Surrogate-model predictions

1. α-Al2O3 in R-3c, As on Al's site next to P on O's site: ML-estimated HSE06 pair binding energy (As_{Al}•• + P_{O}′ ⇌ (As_{Al}–P_{O})•, energy cost of separating the pair) 3.26 eV
2. zinc-blende indium phosphide in #216, complex formed by a Mg-for-In substitution and a Mn-for-In substitution: estimated HSE06 pair binding energy (Mg_{In}′ + Mn_{In}′ ⇌ (Mg_{In}–Mn_{In})′′, energy cost of separating the pair) -0.28 eV
3. wurtzite AlN in P63mc, Mg on Al's site next to Sn on Al's site: estimated HSE06 pair binding energy (Mg_{Al}× + Sn_{Al}• ⇌ (Mg_{Al}–Sn_{Al})•, energy cost of separating the pair) 0.11 eV
4. β-Ga2O3 in C2/m, Ti on Ga's site next to Y on Ga's site: ML-predicted HSE06 pair binding energy (Ti_{Ga}× + Y_{Ga}× ⇌ (Ti_{Ga}–Y_{Ga})×, energy cost of separating the pair) 0.04 eV